AgBi(IO3)4 (Cc) / ML-r2SCAN + spin-orbit coupling / r2SCAN Eg w/ SOC 2.51 eV
Mo(AlF4)2 (C2/m) / ML-r2SCAN+U+rVV10 / bandwidth of spin-wave excitations 2.03 meV
Pt9PdV2Al6Y2 (Pm) / ML-DFT-r2SCAN / real dielectric function ε1(633 nm) -0.2
TaTi4N5 (P63/mmc) / ML-r2SCAN+rVV10 / DOS at the Fermi level 0.319 per eV per atom
Al2InGeBi4 (I4mm) / ML-r2SCAN+rVV10 / reflectance at a wavelength of 450 nm 70.5 %
SrAcO4B (P21/c) / ML-DFT-r2SCAN / elastic modulus c13 66 GPa
Ca4TbSr (F-43m) / ML-DFT-r2SCAN / r.m.s. Fermi speed 2.38 ×10⁵ m/s
Ir3Ag2Mg4 (C2/m) / ML-DFT-r2SCAN / highest plasma frequency ωp in any direction 4.58 eV